Estimates for ideal, clean interfaces

Fe (110)/KDyS2 (10-14) by ML-estimated r²SCAN+rVV10 (remark: this method failed a lab check: work of separation) → work of separation 1.6 J/m2
LaMg3 (110)/Zr2Se (100) by ML-estimated r²SCAN+rVV10 → work of separation 1.54 J/m2